Estimates from a network trained on simulations for known or invented materials (not calculations):

orthorhombic CsF5SbTl (Cmcm)
functional: ML-r2SCAN shifted to the HSE06 gap
constringence: 33.7

SrCu(CO3)F2 (Pbcm)
functional: ML-r2SCAN shifted to the HSE06 gap
constringence: 37.8

rhombohedral Ba4O6Pb (R-3c)
functional: ML-r2SCAN shifted to the HSE06 gap
constringence: 20.3

monoclinic Cd2Cl12H3K11 (P2/m)
functional: ML-r2SCAN+rVV10 shifted to the HSE06 gap
constringence: 38.0

cubic F6Hg2Ni (I213)
functional: ML-r2SCAN+U+rVV10 shifted to the HSE06 gap
constringence: 29.1

monoclinic Be2F8MnSr (C2/m)
functional: ML-r2SCAN+U shifted to the HSE06 gap
constringence: 107

rhombohedral AgBaO15Sc9 (R3c)
functional: ML-r2SCAN shifted to the HSE06 gap
constringence: 38.3

Ga4HF6 (Pmn21)
functional: ML-r2SCAN+rVV10 shifted to the HSE06 gap
constringence: 17.1

rhombohedral ordered Ba0.5Sr0.5F2 (R-3m)
functional: ML-r2SCAN shifted to the HSE06 gap
constringence: 100

CsRbBeCl4 (P21/m)
functional: ML-r2SCAN+rVV10 shifted to the HSE06 gap
constringence: 54.2

Cs2AgIrH6 (P-3m1)
functional: ML-r2SCAN shifted to the HSE06 gap
constringence: 22.3

monoclinic AsCl3H6NP (C2/m)
functional: ML-r2SCAN+rVV10 shifted to the HSE06 gap
constringence: 21.3

SrY2Al2O7 (Cmm2)
functional: ML-r2SCAN shifted to the HSE06 gap
constringence: 53.4

monoclinic LaO4RbSi (P21/m)
functional: ML-r2SCAN shifted to the HSE06 gap
constringence: 53.9

rhombohedral K3NpS8Sc3 (R-3m)
functional: ML-r2SCAN+rVV10 shifted to the HSE06 gap
constringence: 15.8

Ti4H10CaTe2Se10 (C2/c)
functional: ML-r2SCAN+rVV10 shifted to the HSE06 gap
constringence: 6.11

monoclinic B8Br2Ge4H10MnO2 (C2/c)
functional: ML-r2SCAN+rVV10 shifted to the HSE06 gap
constringence: 16.5

triclinic CuInO5P (P-1)
functional: ML-r2SCAN shifted to the HSE06 gap
constringence: 37.7

CsBe9TlC7O7 (P1)
functional: ML-r2SCAN shifted to the HSE06 gap
constringence: 14.3

orthorhombic BeH4Mg (Cmcm)
functional: ML-r2SCAN shifted to the HSE06 gap
constringence: 31.4

monoclinic Be2Te3Zn (Cc)
functional: an ML model of an independent-particle absorption spectrum (r2SCAN+rVV10, shifted to G0W0's gap)
constringence: 14.5

tetragonal Bi2O6ZnZr (I4mm)
functional: ML-r2SCAN shifted to the HSE06 gap
constringence: 18.7

orthorhombic CLa2O (Pna21)
functional: ML-r2SCAN shifted to the HSE06 gap
constringence: 8.6

trigonal Br6InRbSr (P-31c)
functional: ML-r2SCAN+rVV10 shifted to the HSE06 gap
constringence: 26.1

triclinic C15H11NO2Se (P-1)
functional: ML-r2SCAN+rVV10 shifted to the HSE06 gap
constringence: 13.5

Y2NiTiO6 (P21/c)
functional: ML-r2SCAN+U shifted to the HSE06 gap
constringence: 28.0

rhombohedral F3GeRb (R3m)
functional: ML-r2SCAN shifted to the HSE06 gap
constringence: 29.5

monoclinic AsBrO (P21/c)
functional: ML-r2SCAN+rVV10 shifted to the HSE06 gap
constringence: 17.5

cubic F6InLiRb2 (Fm-3m)
functional: ML-r2SCAN shifted to the HSE06 gap
constringence: 97

Si11H13CuNO6 (P21)
functional: ML-r2SCAN+rVV10 shifted to the HSE06 gap
constringence: 20.5

monoclinic AsHfNaO5 (C2/c)
functional: ML-r2SCAN shifted to the HSE06 gap
constringence: 45.8

K4NiWF10 (C2)
functional: ML-r2SCAN+U shifted to the HSE06 gap
constringence: 60.1